Surrogate-model predictions

HfRu(100) [Pm-3m]/KBiS2(11-20) [R-3m] interface by ML-estimated r2SCAN+rVV10 (remark: this method failed a lab check: work of separation) => work of separation 2.45 J/m²
Re(0001) [P63/mmc]/MoO2(010) [P21/c] interface by ML-estimated r2SCAN+rVV10 => work of separation 3.33 J/m²
PtCoO2(0001) [R-3m]/Fe(110) [Im-3m] interface by ML-estimated r2SCAN+rVV10 => work of separation 5.94 J/m²
CoSn(10-10) [P6/mmm]/Ta5N6(10-10) [P63/mcm] interface by ML-estimated r2SCAN+rVV10 => work of separation 3.25 J/m²
R-3m KLaS2(0001) on C2/c LuNbO4(22-1) by ML-estimated r2SCAN+rVV10 => work of separation 0.37 J/m²
TiAl3(101) [I4/mmm]/Ag(111) [Fm-3m] interface by ML-estimated r2SCAN+rVV10 => work of separation 2.51 J/m²
NbAs(001) [I41md]/TiSi2(010) [Cmcm] interface by ML-estimated r2SCAN+rVV10 => work of separation 5.56 J/m²
P63/mcm Hf5Si3(10-10) on Fm-3m CaS(100) by ML-estimated r2SCAN+rVV10 (remark: this method failed a lab check: work of separation) => work of separation 1.37 J/m²
Sn(110) [I41/amd]/Y6WO12(11-20) [R-3] interface by ML-estimated r2SCAN+rVV10 (remark: this method failed a lab check: work of separation) => work of separation 0.82 J/m²
Cmcm TaB(010) on R-3m KNdS2(0001) by ML-estimated r2SCAN+rVV10 (remark: this method failed a lab check: work of separation) => work of separation 0.66 J/m²
Ta2Si(101) [I4/mcm]/Th(111) [Fm-3m] interface by ML-estimated r2SCAN+rVV10 => work of separation 3.23 J/m²
Ta2N(10-10) [P-31m]/Mo(110) [Im-3m] interface by ML-estimated r2SCAN+rVV10 => work of separation 4.43 J/m²
VC(001) with a Mg(0001) overlayer by ML-estimated r2SCAN+rVV10 (remark: this method has passed no lab check, and failed one on pairs that react) => work of separation 1.88 J/m²
Pm-3m HoTl(111) on P63/mmc Pt2Si3(0001) by ML-estimated r2SCAN+rVV10 => work of separation 2.81 J/m²
Pm-3m MgPd(111) on Pm-3m HoTl(111) by ML-estimated r2SCAN+rVV10 => work of separation 2.62 J/m²
ZnGeN2(100) [Pna21]/La2O2S(01-11) [P-3m1] interface by ML-estimated r2SCAN+rVV10 => work of separation 1.49 J/m²